ML-r2SCAN meta-GGA gives Zr5Pb3P (space group P63/mcm) an energy width ΔE of the hyperbolic window of 0.000 eV.
ML-r2SCAN meta-GGA gives Ba2RhCo5 (space group P-1) an energy width ΔE of the hyperbolic window of 0.000 eV.
ML-r2SCAN meta-GGA predicts that orthorhombic Mg-In-Ni-Ag compound Mg₃In₂Ni₂Ag₃ (space group Amm2, #38) has an energy width ΔE of the hyperbolic window of 0.000 eV.
ML-r2SCAN meta-GGA predicts that ScHfCu10 (space group Pmmm) has an energy width ΔE of the hyperbolic window of 0.000 eV.
ML-r2SCAN meta-GGA gives monoclinic calcium scandium hafnium arsenide (Ca₃Sc₂HfAs₆) (space group C2/m, #12) an energy width ΔE of the hyperbolic window of 0.000 eV.
ML-r2SCAN meta-GGA predicts that Y4Co3Cu (space group Pmm2) has an energy width ΔE of the hyperbolic window of 0.000 eV.
ML-r2SCAN meta-GGA predicts that Pd6IrSe2 (space group P-62m) has an energy width ΔE of the hyperbolic window of 0.000 eV.
ML-r2SCAN meta-GGA gives Sc4AlC2P (space group P-6m2) an energy width ΔE of the hyperbolic window of 0.550 eV.
ML-r2SCAN meta-GGA gives orthorhombic Cr-Rh-Pt compound Cr₅Rh₆Pt (space group Immm, #71) an energy width ΔE of the hyperbolic window of 0.000 eV.
ML-r2SCAN meta-GGA predicts that hexagonal Sc-Pd-Zn compound ScPdZn₄ (space group P6₃mc, #186) has an energy width ΔE of the hyperbolic window of 0.000 eV.
ML-r2SCAN meta-GGA gives KRh2GeP (space group I4mm) an energy width ΔE of the hyperbolic window of 0.003 eV.
ML-r2SCAN meta-GGA predicts that tetragonal Ca-Mg compound Ca₇Mg (space group I4/mmm, #139) has an energy width ΔE of the hyperbolic window of 0.000 eV.
ML-r2SCAN meta-GGA gives trigonal Ca-Ga-Al compound Ca₄Ga₃Al₂ (space group P-3m1, #164) an energy width ΔE of the hyperbolic window of 0.000 eV.
ML-r2SCAN meta-GGA predicts that tetragonal Cu-Au-Sn compound Cu₉Au₂Sn (space group P4/mmm, #123) has an energy width ΔE of the hyperbolic window of 0.000 eV.
ML-r2SCAN meta-GGA gives hexagonal barium molybdenum sulfide (BaMo₃S₃) (space group P6₃/m, #176) an energy width ΔE of the hyperbolic window of 0.483 eV.
ML-r2SCAN meta-GGA predicts that orthorhombic V-Co-Zn-Rh compound VCoZnRh (space group Pmmm, #47) has an energy width ΔE of the hyperbolic window of 0.000 eV.
ML-r2SCAN+rVV10 gives triclinic La-In-Bi compound LaIn₃Bi₂ (space group P1, #1) an energy width ΔE of the hyperbolic window of 0.000 eV.
ML-r2SCAN meta-GGA predicts that orthorhombic Ti-Ni-Pd compound TiNi₂Pd₂ (space group Pmmn, #59) has an energy width ΔE of the hyperbolic window of 0.000 eV.
ML-r2SCAN meta-GGA predicts that tetragonal Y-Pd-Zn-Bi compound Y₂Pd₃ZnBi₄ (space group P-4m2, #115) has an energy width ΔE of the hyperbolic window of 0.000 eV.
ML-r2SCAN meta-GGA predicts that Y3Ga2 (space group P4/mbm) has an energy width ΔE of the hyperbolic window of 0.000 eV.
ML-r2SCAN meta-GGA gives hexagonal yttrium iron cobalt boride (Y₂Fe₃Co₄B₃) (space group P6/mmm, #191) an energy width ΔE of the hyperbolic window of 0.000 eV.
ML-r2SCAN meta-GGA gives orthorhombic calcium gallium arsenide (CaGaAs) (space group Cccm, #66) an energy width ΔE of the hyperbolic window of 0.000 eV.
ML-r2SCAN+rVV10 predicts that Sr5CaLa7Te9S4 (space group P2/m) has an energy width ΔE of the hyperbolic window of 0.019 eV.
ML-r2SCAN meta-GGA predicts that rhombohedral LaY₂Mg₃Pd₂Ni (space group R-3, #148) has an energy width ΔE of the hyperbolic window of 0.000 eV.
ML-r2SCAN meta-GGA predicts that MgCuZn2 (space group Cmme) has an energy width ΔE of the hyperbolic window of 0.000 eV.
ML-r2SCAN meta-GGA predicts that Cu15AuMg4 (space group P4/mmm) has an energy width ΔE of the hyperbolic window of 0.000 eV.
ML-r2SCAN meta-GGA predicts that tetragonal palladium gallium telluride (Pd₇GaTe₂) (space group I4/mmm, #139) has an energy width ΔE of the hyperbolic window of 0.000 eV.
ML-r2SCAN meta-GGA gives rhombohedral copper gold germanide (Cu₃Au₄Ge) (space group R-3m, #166) an energy width ΔE of the hyperbolic window of 0.000 eV.
ML-r2SCAN meta-GGA gives rhombohedral Rh-In-Hf compound RhIn₂Hf₉ (space group R-3m, #166) an energy width ΔE of the hyperbolic window of 0.000 eV.
ML-r2SCAN meta-GGA predicts that CaMnAl7Zn3Ga (space group Pmma) has an energy width ΔE of the hyperbolic window of 0.000 eV.
ML-r2SCAN meta-GGA gives trigonal TiSbSe₂ (space group P-31m, #162) an energy width ΔE of the hyperbolic window of 0.000 eV.
ML-r2SCAN meta-GGA gives tetragonal Ca-Ru-Rh-In compound CaRuRhIn₂ (space group I-4m2, #119) an energy width ΔE of the hyperbolic window of 0.000 eV.